# Neural-network predictions for materials that may not exist (not simulated directly)

With ML-r2SCAN with HSE06 band edges, we obtain for the Sn vacancy in monoclinic SnMgO3 (C2/c, #15) (in the growth that favours it most) (remark: further charges may be stable) a formation energy with Fermi level at valence band top (charge +1) of 5.13 eV.
With ML-r²SCAN, we obtain for SrCaF4 (P21/c) an electron density of states mass of 0.57 m_e.
With ML-r²SCAN, we obtain for tetragonal ZnHgSe2 (I-42d, #122) an electron polaron mass of 0.058 m_e.
With ML-r²SCAN, we obtain for the (100) surface of tetragonal ZnMgCa5Sr5O12 (P42/mnm, #136) a predicted gap at face of 2.70 eV.
With ML-r²SCAN, we obtain for hexagonal InZn3Pt2 (P6/mmm, #191) a reflectance (450 nm) of 47.3 %.
Calculations on HfTeS (C2/m) (at 300 K) with ML-r2SCAN+rVV10 yield a frequency below which heat is carried (90%) of 89 cm-1.
Calculations on monoclinic MnBa6P2I3 (C2/m, #12) with ML-r2SCAN+rVV10 shifted to the HSE06 gap yield a birefringence at long wavelengths of 0.156.
With ML-r²SCAN, we obtain for monoclinic Sr2GeAu6Zn (C2/m, #12) a width of hyperbolic range of 0.000 eV.
With ML-r2SCAN+rVV10, we obtain for rhombohedral B15H24Br2CrN24O8 (R3, #146) an electron density of states mass of 8.8 m_e.
With ML-r2SCAN+rVV10, we obtain for ThVTe4 (P-3m1) an interband ε2 (2 eV) of 6.07.
With ML-r2SCAN+rVV10 shifted to the HSE06 gap, we obtain for C2H10AlN (P21/c) a birefringence at 589 nm of 0.0251.
With ML-r²SCAN, we obtain for monoclinic PtRuLa3 (P21/c, #14) a resistivity times mean free path along worst axis of 41.1 ×10⁻¹⁶ Ω m².
With ML-r²SCAN, we obtain for the (100) surface of cubic CoSi (P213, #198) a predicted gap at face of 0.24 eV.
Calculations on orthorhombic RuPO5 (Pmm2, #25) with ML-r2SCAN+rVV10 yield a lead of parallel spins over the best other order of -110 meV per magnetic atom.
Calculations on Ce3Ag2Bi3S10 (P4/mnc) with ML-r²SCAN yield a Poisson ratio of 0.310.
Calculations on Sc12Ni6Si (Im-3) with ML-r²SCAN yield a size of the spin polarisation at Fermi level of 21.3 %.